# Learned estimates of DFT results for possibly hypothetical materials (not simulated directly)

formula	symmetry	system	method	remark	result
ferroelectric orthorhombic HfO2(100)/cubic CsCl(110) stack	-	-	ML-r²SCAN+rVV10	this method failed a lab check	work of separation per unit area 0.6 J m-2
In4GeTe4	I-43m	(110) surface	ML-DFT (r2SCAN)	-	VBM depth below vacuum 5.3 eV
CrYb2Na3O6	C2/m	-	ML-GW (G₀W₀@r²SCAN)	-	predicted E_g 3.4 eV
V2Ti4Sr4BaKN12	P4mm	-	ML-DFT (r2SCAN)	-	predicted E_g 0.0 eV
IrNiMgSi2	P21/m	-	ML-DFT (r2SCAN)	-	bulk elastic modulus 157 GPa
LiCl(110) covered by TiN(001)	-	-	ML-r²SCAN+rVV10 with HSE06 band edges	-	electron Schottky barrier 2.6 eV
CdSb2O6	P21/m	-	ML-DFT (r2SCAN)	-	bulk elastic modulus 147 GPa
CuV2Ti	P4mm	(111) surface	ML-DFT (r2SCAN)	-	workfunction 4.0 eV
Ti-terminated Ti2AlN(0001) covered by Ta(110)	-	-	ML-r²SCAN+rVV10	this method failed a lab check	interface separation energy 5.2 J m-2
Sc3FeAg	P21/m	(10-1) surface	ML-DFT-PBEsol	-	workfunction 3.2 eV
Bi2IrO5	C2/m	(010) surface	ML-DFT (r2SCAN)	-	workfunction 4.4 eV
InNi2Se2S	Cc	-	ML-DFT (r2SCAN)	-	modulus of rigidity (G) 23 GPa
film of LaTe on 4H-SiC(000-1)	-	-	ML-r²SCAN with HSE06 band edges	this method failed a lab check	electron Schottky barrier 2.6 eV
body-centered cubic molybdenum	-	dilute Ag impurity	ML-DFT (r2SCAN)	-	solution enthalpy referenced to the pure solute element 2.0 eV
CaTiO3(100) covered by CuPd(110)	-	-	ML-r²SCAN+rVV10 with HSE06 band edges	-	electron Schottky barrier 0.5 eV
amorphous Ge0.622N0.378:H (10 at.% H, 2.491 g/cm3)	-	-	ML-r²SCAN+rVV10	a learned potential made the glass	Young's modulus E 128 GPa
AgTaO3/SrTi0.25Hf0.75O3, coherently strained to (001)-oriented SrTiO3	-	-	an ML model of a dielectric-dependent hybrid + spin-orbit coupling	this method failed a lab check	VBO (AgTaO3 relative to SrHf0.75Ti0.25O3) 0.9 eV
Y3Re6Si3Sn4C5	P-1	-	ML-DFT (r2SCAN)	-	bulk elastic modulus 145 GPa
film of fcc Au(111) on cubic InAs(110)	-	-	ML-r²SCAN+rVV10 with HSE06 band edges	this method failed a lab check	electron Schottky barrier -0.3 eV
Mn5Sb(PO4)6	P1	-	ML-r²SCAN+U	-	bulk elastic modulus 123 GPa
P6/mmm YGa2(10-11) on C2/c CaGa4O7(110)	-	-	ML-r²SCAN+rVV10	this method failed a lab check	work of separation per unit area 1.8 J m-2
Ir3Co	C2/m	(010) surface	ML-DFT (r2SCAN)	-	workfunction 5.0 eV
Zr2YSi2Ge3	Pmc21	-	ML-DFT-PBEsol	-	resistivity ρ at 300 K 25 μΩ-cm
BiZr3Te	P4/nmm	(001) surface	ML-RPBE	-	H adsorption energy (RPBE) 0.4 eV